{"formula": "hexagonal SrHfCu4Co2", "sg": "P-6m2", "xc": "ML-r2SCAN", "interband contribution to ε2 at 0.75 eV": 42.1}
{"formula": "tetragonal La2MgZn8", "sg": "P4/mmm", "xc": "ML-r2SCAN", "interband contribution to ε2 at 0.75 eV": 62}